| formula | space group | case | method | remark | result |
|---|---|---|---|---|---|
| Ni (111)/Ta3N5 (110) (pseudobrookite type) stack | - | - | ML-r2SCAN+rVV10 | this method failed a lab check | ideal work of separation 2.16 J m⁻² |
| Li2SnSe3 | Imm2 | Li vacancy | ML-HSE06 | further charges may be stable | acceptor ionization energy (0/−) 0.52 eV |
| Co3Au/HfO2 | - | - | ML-r2SCAN | a learned potential made the glass | unrelaxed work of separation 1.08 J m⁻² |
| crystalline NbPt on amorphous Al2O3 | - | - | ML-r2SCAN | a learned potential made the glass; this method failed a lab check | effective workfunction Φ_eff 4.52 eV |
| a-Si0.43La0.43Ta0.14O1.855 | - | - | ML-r2SCAN | a learned potential made the glass | dielectric constant κ (static) 14.1 |
| crystalline Hf3Tl/ZrO2 | - | - | ML-r2SCAN | a learned potential made the glass; this method failed a lab check | effective workfunction Φ_eff 3.59 eV |
| ScAs (scandium arsenide) | Fm-3m | (211) face | ML-PBEsol | - | surface energy 1.27 J m⁻² |
| HfP2S6 | Fdd2 | As replacing S (AsS) | ML-HSE06 | further charges may be stable | acceptor ionization energy (0/−) 1.81 eV |
| Ca4TaTi7V8N20 | P3 | neutral N vacancy, N-rich | ML-r2SCAN | - | formation energy E_f 1.90 eV |
| Ba2TmSi2 | P4/mbm | - | ML-r2SCAN+rVV10 | - | bulk modulus K 41.6 GPa |
| a-Zr0.35Mg0.32Ti0.33O1.68 | - | - | ML-r2SCAN+rVV10 | a learned potential made the glass | E 128 GPa |
| SrSnO3/LaSc0.5Y0.5O3 heterojunction on LaAl0.75Sc0.25O3(001) | - | - | an ML model of a dielectric-dependent hybrid + SOC | this method failed a lab check | conduction-band edge of LaSc0.5Y0.5O3 above that of SrSnO3 2.59 eV |
| a-Ge16P14S34Se36 | - | - | ML-r2SCAN+rVV10 | a learned potential made the glass | dens. 3.21 g/cm³ |
| PdNi8 | I4/mmm | - | ML-r2SCAN | - | plasma energy ħω_p 6.54 eV |
| monolayer α-In2Se3 (tetrahedral In down) on Pt3Sn(111) | - | - | ML-r2SCAN+rVV10 | - | unrelaxed work of separation W_sep 0.49 J m⁻² |
| SrGa6Sn4Pt3Pb4 | Cmmm | (310) face | ML-r2SCAN+rVV10 | - | surface energy 0.75 J m⁻² |